These calculated values have been blurred a little, so none is exact

| compound | space group | system | theory | remark | result |
|---|---|---|---|---|---|
| ZrSiO4 | I41/amd | complex of nitrogen at an oxygen site and phosphorus in place of one silicon atom | approximate HSE06 | the host may rearrange around N_O–P_Si(+3) | +3/+2 thermodynamic level (from VBM) 0.95 eV |
| 4H-SiC | - | Cl_C-Ga_Si complex | approximate HSE06 | - | pair binding energy at total charge -2 0.61 eV |